Ba₄Sr₂Te₂W₃Se₁₀ [P3̄m1], point defect V_Se / ML-DD-RSH-CAM (remark: further charges may be stable) / transition level above valence band (+1/0): 0.88 eV
SrYCuSe3 [Cmcm], Hf on Y's site / ML-r²SCAN+rVV10 with HSE06 band edges (remark: further charges may be stable) / transition level above valence band (+1/0): 1.64 eV
Lu₄Hf₃Se₁₂ (lutetium hafnium selenide) [P1̄], point defect Hfᵢ / ML-r²SCAN with HSE06 band edges (remark: further charges may be stable) / transition level above valence band (+1/0): 1.77 eV
PdS [P42/m], F on S's site / ML-HSE06 hybrid DFT (remark: further charges may be stable) / transition level above valence band (+1/0): 0.79 eV
Ba₃SbF₃ [P2₁/m], point defect Sbᵢ / ML-r²SCAN with HSE06 band edges (remark: further charges may be stable) / transition level above valence band (+1/0): 0.57 eV
BaWO₄ (barium tungstate) [I4₁/a], point defect Y_Ba / ML-r²SCAN with HSE06 band edges (remark: further charges may be stable) / transition level above valence band (+1/0): 5.09 eV
K5Na3Mo4S16 [P1], Mg on Na's site / ML-r²SCAN with HSE06 band edges (remark: further charges may be stable) / transition level above valence band (+1/0): 1.60 eV
SrAl₂Y₂O₇ (strontium aluminum yttrium oxide) [R32], point defect Y_Al / ML-r²SCAN with HSE06 band edges (remark: further charges may be stable) / transition level above valence band (+1/0): 0.99 eV
BaVSe₄ (barium vanadium selenide) [P1], antisite vanadium on the selenium sublattice / ML-r²SCAN with HSE06 band edges (remark: further charges may be stable) / transition level above valence band (+1/0): 0.83 eV
ZnCd₃Te₄ (zinc cadmium telluride) [P4̄3m], point defect Cd_Te / ML-HSE06 hybrid DFT (remark: further charges may be stable) / transition level above valence band (+1/0): 1.05 eV
C₃N₄ (carbon nitride) [Fd3̄m], point defect V_N / ML-DD-RSH-CAM (remark: further charges may be stable) / transition level above valence band (+1/0): 3.03 eV
Li₂TaNbO₆ (lithium tantalum niobium oxide) [R3], point defect W_Ta / ML-r²SCAN with HSE06 band edges (remark: further charges may be stable) / transition level above valence band (+1/0): 4.18 eV
BaS [Fm-3m], interstitial S / ML-DD-RSH-CAM (remark: further charges may be stable) / transition level above valence band (+1/0): 0.80 eV
MgGa₂SiN₄ [I4̄2m], point defect C_N / ML-r²SCAN with HSE06 band edges (remark: further charges may be stable) / transition level above valence band (+1/0): 0.51 eV
LiMg₂GaTe₄ (lithium magnesium gallium telluride) [Pmn2₁], point defect Li_Mg / ML-HSE06 hybrid DFT (remark: further charges may be stable) / transition level above valence band (+1/0): 0.24 eV
Np₆CoGeS₁₁ [P6₃/m], point defect V_Ge / ML-HSE06 hybrid DFT (remark: further charges may be stable) / transition level above valence band (+1/0): 0.33 eV
ZrO₂ (zirconia) [P2₁/c], point defect Ti_Zr / ML-HSE06 hybrid DFT (remark: further charges may be stable) / transition level above valence band (+1/0): 0.38 eV
TiP3N6 [P-62c], N vacancy / ML-HSE06 hybrid DFT (remark: further charges may be stable) / transition level above valence band (+1/0): 1.00 eV
MgCd₃S₄ (magnesium cadmium sulfide) [P4̄3m], point defect Dy_Cd / ML-HSE06 hybrid DFT (remark: further charges may be stable; 4f levels left out) / transition level above valence band (+1/0): 2.66 eV
BaCo(SeO3)2 [C2/c], Ni on Co's site / ML-HSE06 hybrid DFT (remark: further charges may be stable) / transition level above valence band (+1/0): 0.72 eV
CuIn3P2Te2 [P-4m2], Br on Te's site / ML-HSE06 hybrid DFT (remark: further charges may be stable) / transition level above valence band (+1/0): 0.80 eV
La3MgSbSe7 [P63], Zr on La's site / ML-r²SCAN+rVV10 with HSE06 band edges (remark: further charges may be stable) / transition level above valence band (+1/0): 1.42 eV
BaV₂TeO₈ [P2₁/c], point defect Hᵢ / ML-HSE06 hybrid DFT (remark: further charges may be stable) / transition level above valence band (+1/0): 1.68 eV
HgIn4P4S [R3m], interstitial H / ML-r²SCAN+rVV10 with HSE06 band edges (remark: further charges may be stable) / transition level above valence band (+1/0): 1.14 eV
Ac₂H₄Se [R3̄m], point defect Ac_Se / ML-r²SCAN with HSE06 band edges (remark: further charges may be stable) / transition level above valence band (+1/0): 2.45 eV
ThNI [P4/nmm], O on N's site / ML-r²SCAN+rVV10 with HSE06 band edges (remark: further charges may be stable) / transition level above valence band (+1/0): 3.66 eV
CaGa₂S₄ (calcium thiogallate) [R3̄m], point defect Caᵢ / ML-r²SCAN+rVV10 with HSE06 band edges (remark: further charges may be stable) / transition level above valence band (+1/0): 1.89 eV
Cu₂InGaTe₂Se₂ [C2], point defect Ir_Cu / ML-HSE06 hybrid DFT (remark: further charges may be stable) / transition level above valence band (+1/0): 0.45 eV
Rb3KGa4O8 [P212121], Cl on O's site / ML-r²SCAN with HSE06 band edges (remark: further charges may be stable) / transition level above valence band (+1/0): 3.97 eV
GaN (gallium nitride) [F4̄3m], point defect V_N / ML-HSE06 hybrid DFT (remark: further charges may be stable) / transition level above valence band (+1/0): 2.89 eV
TmAgSe2 [P212121], Sr on Ag's site / ML-r²SCAN with HSE06 band edges (remark: further charges may be stable; 4f levels left out) / transition level above valence band (+1/0): 2.02 eV
CsDyS₂ (cesium dysprosium sulfide) [R3̄m], point defect Dy_Cs / ML-r²SCAN+rVV10 with HSE06 band edges (remark: further charges may be stable; 4f levels left out) / transition level above valence band (+1/0): 2.83 eV